Machine-learning estimates, not calculations

Calculations on a ScNbO4(010)/SiO2(001) (P41212) junction with estimated r²SCAN+rVV10 yield an interfacial work of separation of 2.81 J m⁻².

Calculations on an YB6(110)/Ba2CaWO6(112) junction with estimated r²SCAN+rVV10 (remark: this method failed a lab check: work of separation) yield an interfacial work of separation of 2.07 J m⁻².